A fitted model's guesses for real and hypothetical materials

| compound | space group | functional | mass density [g cm⁻³] |
|---|---|---|---|
| FeBa3MnNb4O15 | P-1 | ML-DFT-r2SCAN | 6.03 |
| As<sub>2</sub>In<sub>3</sub>Sc<sub>6</sub>Tl<sub>10</sub>Zr<sub>4</sub> | P-3m1 | ML-DFT-r2SCAN | 9.07 |
| Ba3VCuO12 | Cc | ML-DFT-r2SCAN | 4.67 |
| Ag<sub>3</sub>Cl<sub>2</sub>I<sub>6</sub>Pt | C2/m | ML-DFT-r2SCAN | 5.95 |